Approximate values from a learned model for real and hypothetical materials (not first-principles results).

* Cr3Ge on a diamond(110) substrate: ML-r2SCAN with HSE06 band edges (remark: this method failed a lab check) electron barrier 4.1 eV
* HfSiTe [P4/nmm], Si_Te–Te_Si double antisite, charge: 0: ML-r2SCAN+rVV10 energy to exchange two nearby atoms 3.0 eV
* Ga0.5P0.5O1.45N0.36 on ML molybdenum ditelluride: ML-r2SCAN with hybrid band edges (remark: a learned potential made the glass; this method failed a lab check) electron barrier 1.0 eV
* SrLi2GeSe4 (100) surface [I-42m]: ML-r2SCAN+rVV10 ionization energy 6.3 eV
* OsFeNb2Sb2 [R3m]: ML-r2SCAN mean electron mass 0.4 m_e
* PtBaAs [P2_13]: ML-PBEsol + spin-orbit coupling phonon-limited resistivity at 300 K 143 μΩ cm
* NiH6Br2 [C2/m]: ML-r2SCAN+rVV10 hole mass 1.9 m_e
* ordered Ga0.5Al0.5As [R3m], Al self-interstitial: ML-HSE06 (remark: further charges may be stable) transition level above valence band (+1/0) 1.8 eV